A machine-learned model estimated all of the following values to approximate the stated functional; they are not calculations or measurements. Some random noise has been added.

The value we adopt for the ML-r2SCAN+rVV10 separation energy per unit area (after relaxation, impurity kept on the side that minimizes the energy) of B-type pentoxide-type Nb2O5(111) covered first with B impurities at 5.0e14 cm⁻² and then with TiN(001) (remark: this method failed a lab check: a work of adhesion's change between two substrates) is about 1.3 J/m².
With exchange and correlation described by ML-r2SCAN+rVV10, the work of separation after relaxation for Ag(001) on Ga2O3(100) (β-gallia structure) with C impurities at 1.0e15 cm⁻² between them (remark: this method failed a lab check: a work of adhesion's change between two substrates) is about 0.29 J/m2.
Going by ML-HSE06, the neutral complex binding energy for one Na atom in place of a host Si atom in the first coordination shell of the Ag_i defect in SiGe, ordered as zinc blende (the real alloy is random) should be 3.3 eV.
ML-r2SCAN dopant segregation energy (positive if the dopant prefers the semiconductor interior to every interface site) for an extra Zn atom between lattice sites at the interface between NbGe2 and Si(111) (remark: an idealized interface): -2.5 eV.
